Predictions of a model fitted to DFT for known or invented materials (not first-principles results)

ML-r2SCAN+U run on FrNiGaF6 in Pnma finished: separation of the two highest valence bands in the VBM spin channel = 0.002 eV